{"formula": "Zn dissolved in Rh at 500 K", "xc": "ML-r2SCAN", "grain boundary segregation free energy [eV]": -0.24}
{"formula": "Ru dissolved in Pd at 750 K", "xc": "ML-r2SCAN", "grain boundary segregation free energy [eV]": -0.16}
{"formula": "Ir dissolved in Au at 600 K", "xc": "ML-r2SCAN", "grain boundary segregation free energy [eV]": -0.06}
{"formula": "Ru dissolved in Al at 450 K", "xc": "ML-r2SCAN", "grain boundary segregation free energy [eV]": -0.48}
{"formula": "K dissolved in Au at 600 K", "xc": "ML-r2SCAN", "grain boundary segregation free energy [eV]": -0.96}
{"formula": "W dissolved in Al at 750 K", "xc": "ML-r2SCAN", "grain boundary segregation free energy [eV]": -0.35}
{"formula": "Be dissolved in Cu at 900 K", "xc": "ML-r2SCAN", "grain boundary segregation free energy [eV]": -0.39}
{"formula": "Rh dissolved in Cu at 900 K", "xc": "ML-r2SCAN", "grain boundary segregation free energy [eV]": -0.13}